Y9Ge4SbO24 (space group No. 10), hydrogen at an interstitial site, under the most favorable growth conditions for the defect by ML-r²SCAN with HSE06 band edges (remark: further charges may be stable) -> formation energy with Fermi level in mid gap 0.46 eV
HgZn2S3 (space group No. 43), chlorine on the sulfur site, under the most favorable growth conditions for the defect by ML-r²SCAN with HSE06 band edges (remark: further charges may be stable) -> formation energy with Fermi level in mid gap 0.28 eV
Sc2TiO5 (space group Cmc21), Cr on Ti's site by an ML model of the study of a defect (r²SCAN, against HSE06's band edges) (remark: further charges may be stable) -> defect's formation energy in mid-gap, under the growth that favours it 0.62 eV
Ba2HfO4 (space group No. 139), niobium on the hafnium site, under the most favorable growth conditions for the defect by ML-r²SCAN with HSE06 band edges (remark: further charges may be stable) -> formation energy with Fermi level in mid gap -0.46 eV
Sn2(SO4)3 (space group P-1), interstitial Cd, in the growth that favours it most by ML-r²SCAN+rVV10 with HSE06 band edges (remark: further charges may be stable) -> formation energy with Fermi level in mid gap 2.10 eV
Ca2O(SO4) (space group No. 12), calcium-site vacancy, under the most favorable growth conditions for the defect by ML-r²SCAN with HSE06 band edges (remark: further charges may be stable) -> formation energy with Fermi level in mid gap 0.61 eV
Gd2Sn2O5Se2 (space group I4/mmm), Cr on Sn's site, in the growth that favours it most by ML-r²SCAN with HSE06 band edges (remark: further charges may be stable) -> formation energy with Fermi level in mid gap 0.90 eV
Ag2HgGeTe3S (space group No. 8), strontium on the silver site by an ML model of the study of a defect (r²SCAN+rVV10, against HSE06's band edges) (remark: further charges may be stable) -> defect's formation energy in mid-gap, under the growth that favours it 1.52 eV
platinum diselenide (space group No. 1), copper on the platinum site, under the most favorable growth conditions for the defect by ML-r²SCAN with HSE06 band edges (remark: further charges may be stable) -> formation energy with Fermi level in mid gap 0.45 eV
HoCuS2 (space group No. 62), thallium on the copper site, under the most favorable growth conditions for the defect by ML-r²SCAN with HSE06 band edges (remark: further charges may be stable) -> formation energy with Fermi level in mid gap 1.69 eV
gallium antimonide (space group No. 186), carbon on the antimony site, under the most favorable growth conditions for the defect by ML-r²SCAN+rVV10 with HSE06 band edges (remark: further charges may be stable) -> formation energy with Fermi level in mid gap 1.87 eV
Ba(IO3)2 (space group Fdd2), Ba vacancy, in the growth that favours it most by ML-r²SCAN with HSE06 band edges (remark: further charges may be stable) -> formation energy with Fermi level in mid gap 1.63 eV
Cu2CdGeSe2S2 (space group No. 5), lithium on the cadmium site, under the most favorable growth conditions for the defect by ML-r²SCAN with HSE06 band edges (remark: further charges may be stable) -> formation energy with Fermi level in mid gap 0.16 eV
ordered Ba1.5Sr1.5SbN (space group No. 194), magnesium on the strontium site, under the most favorable growth conditions for the defect by ML-r²SCAN+rVV10 with HSE06 band edges (remark: further charges may be stable) -> formation energy with Fermi level in mid gap 0.84 eV
HfSeS (space group No. 160), tantalum on the hafnium site by an ML model of the study of a defect (r²SCAN, against HSE06's band edges) (remark: further charges may be stable) -> defect's formation energy in mid-gap, under the growth that favours it 0.39 eV
Li3Mg2CuS4 (space group P-1), interstitial S, in the growth that favours it most by ML-r²SCAN with HSE06 band edges (remark: further charges may be stable) -> formation energy with Fermi level in mid gap 1.68 eV